Neural-network predictions:

When a monoclinic BiSe₂(100)/orthorhombic LaYO₃(100) stack is calculated with ML-r²SCAN+rVV10 (remark: this method failed a lab check), the work of separation W_sep is 0.99 J m⁻².

We ran ML-r²SCAN+rVV10 on an orthorhombic SrGd₂O₄(001)/hexagonal TlInS₂(101̄4) stack, fit 2 (remark: this method failed a lab check) and found that its work of separation W_sep is 0.81 J m⁻².

When a tetragonal Zn₃P₂(101)/cubic CdS(111)A stack is calculated with ML-r²SCAN+rVV10 (remark: this method failed a lab check), the work of separation W_sep is 1.00 J m⁻².

We ran ML-r²SCAN+rVV10 on a tetragonal SnO₂(100)/loellingite FeAs₂(010) stack (remark: this method failed a lab check) and found that its work of separation W_sep is 1.26 J m⁻².

We ran ML-r²SCAN+rVV10 on a tetragonal KN₃(001)/cubic InAs(100) stack (remark: this method failed a lab check) and found that its work of separation W_sep is 0.60 J m⁻².

When a trigonal Sb₂Te(0001)/hexagonal YGa₂(101̄1) stack is calculated with ML-r²SCAN+rVV10 (remark: this method failed a lab check), the work of separation W_sep is 0.95 J m⁻².

When a t-ZrO₂(100)/tetragonal ZnSnP₂(110) stack is calculated with ML-r²SCAN+rVV10 (remark: this method failed a lab check), the work of separation W_sep is 1.14 J m⁻².

We ran ML-r²SCAN+rVV10 on Fm-3m Pd(100) on Im-3m Fe(110), fit 4 (remark: this method failed a lab check) and found that its work of separation W_sep is 4.98 J m⁻².

When a ReO3-type ScF₃(100)/cubic NaBr(100) stack is calculated with ML-r²SCAN+rVV10 (remark: this method failed a lab check), the work of separation W_sep is 0.47 J m⁻².

When I4/mcm Co2B(101) on P-6m2 WN(10-10) is calculated with ML-r²SCAN+rVV10 (remark: this method failed a lab check), the work of separation W_sep is 2.78 J m⁻².

We ran ML-r²SCAN+rVV10 on Pmn21 Ag3PS4(010) on Pbam PbZrO3(100) (remark: this method failed a lab check) and found that its work of separation W_sep is 0.57 J m⁻².

We ran ML-r²SCAN+rVV10 on a tetragonal FePt(101)/hexagonal YB₂(101̄1) stack (remark: this method failed a lab check) and found that its work of separation W_sep is 3.33 J m⁻².

We ran ML-r²SCAN+rVV10 on a cubic LaPt₂(110)/monoclinic As₂Se₃(010) stack (remark: this method failed a lab check) and found that its work of separation W_sep is 1.99 J m⁻².

When a Fe2P-type Pd₂Si(0001)/GdFeO3-type SrRuO₃(100) stack is calculated with ML-r²SCAN+rVV10 (remark: this method failed a lab check), the work of separation W_sep is 2.18 J m⁻².

When a cubic LuS(100)/distorted antiperovskite Ca₃AsN(110) stack is calculated with ML-r²SCAN+rVV10 (remark: this method failed a lab check), the work of separation W_sep is 0.78 J m⁻².

We ran ML-r²SCAN+rVV10 on an antifluorite Na₂O(111)/cubic CdS(110) stack (remark: this method failed a lab check) and found that its work of separation W_sep is 0.52 J m⁻².